{"compound": "Sr2Pd3Ga4Sn", "space_group": "P-4m2", "method": "ML-r2SCAN", "predicted energy gap [eV]": 0.0}
{"compound": "Hf3Ni4Bi2Sb2", "space_group": "I-42m", "method": "ML-r2SCAN", "electronic dielectric constant": 19}
{"compound": "MgIn2SiAs4", "space_group": "I-42m", "system": "point defect Vac_Si, in the growth that favours it most", "method": "ML-r2SCAN with HSE06 band edges", "remark": "further charges may be stable", "defect formation energy with EF halfway between the VBM and CBM [eV]": 2.1}
{"compound": "Ac2Ni2O5", "space_group": "P42/m", "method": "ML-HSE06", "electronic dielectric constant": 4.8}
{"compound": "SiP (2L)", "method": "ML-r2SCAN+rVV10", "remark": "this method failed a lab check", "work of adhesion (Wad) [J/m2]": 0.25}
{"compound": "a-SiO2–B2O3 (98 mol% SiO2, 2 mol% B2O3)", "method": "ML-r2SCAN with HSE06's shift", "remark": "a learned potential made the glass; this method failed a lab check", "predicted optical gap E_opt from Tauc extrapolation [eV]": 8.1}
{"compound": "β-Al1.25In0.25Bi0.5S3/β-Ga2O3 heterostructure (substrate: β-Al1.25Ga0.75O3(010))", "method": "an ML model of a dielectric-dependent hybrid with spin–orbit coupling", "remark": "this method failed a lab check", "conduction band discontinuity ΔEc (positive if higher in β-Ga2O3) [eV]": 0.0}
{"compound": "Ca13Mg2Zn4Rh2", "space_group": "P-6m2", "method": "ML-r2SCAN, quasi-harmonic to first order", "average linear CTE at room temperature (r2SCAN) [10⁻⁶/K]": 18}